Rough figures, taken from calculations and perturbed at random

approximate HSE06 predicts that P substituting for Si beside B in place of one Si atom in β-Si3N4 has a fixed-charge binding energy for B_Si(0) + P_Si(+1) → B_Si–P_Si(+1) of 0.46 eV.
approximate HSE06 predicts that the 1NN complex of an interstitial H atom with an extra H atom between lattice sites in cuprite Cu2O has a binding energy (positive if they attract) (H_i(0) + H_i(+1) → H_i–H_i(+1)) of 0.98 eV.
approximate HSE06 gives Si occupying one Ga site and one Ge atom in place of a host Ga atom side by side in β-Ga2O3 a binding energy (positive if they attract) (Ge_Ga(+1) + Si_Ga(+1) → Ge_Ga–Si_Ga(+2)) of -0.47 eV.
approximate HSE06 predicts that Nb at a site normally held by Zr directly beside one Sc atom in place of a host Zr atom in monoclinic ZrO2 has a pair binding energy (Nb_Zr(0) + Sc_Zr(-1) → Nb_Zr–Sc_Zr(-1)) of 0.09 eV.